Machine-learning estimates, not calculations

According to estimated HSE, the cobalt–zirconium complex (Co_i–Zr_i) in monoclinic ZrO2 (remark: shallow levels aren't counted) has a trap level Et − Ev (3+/2+) of 3.55 eV.

At the estimated HSE level, the tellurium–fluorine complex (Te_O–F_i) in α-quartz SiO2 (P3_221) (remark: shallow levels aren't counted) shows a trap level Et − Ev (2+/+) of 0.52 eV.